Compound  Symmetry  Method  Remark  Result
a-Al$_2$O$_3$–Pb$_3$Zn interface  -  ML-r2SCAN  a learned potential made the glass  work of adhesion W$_{ad}$ for rigid separation 0.27 J m⁻²
TaW2Mo8  C2/m  ML-r2SCAN  -  shear modulus G 130 GPa
GeGd2I2  P-3m1  ML-r2SCAN+rVV10  -  hole effective mass m$_p$* 1.07 m0
a-AlYSiTiO$_x$ (Al:Y:Si:Ti = 46:26:23:5)  -  an ML model of a learned potential  -  density 3.44 g/cm³